Values estimated by a neural network for possibly hypothetical materials:

With ML-r²SCAN, we obtain for BaRhAuGa2 (space group P4/nmm, no. 129) a Debye temperature T_D of 203 K.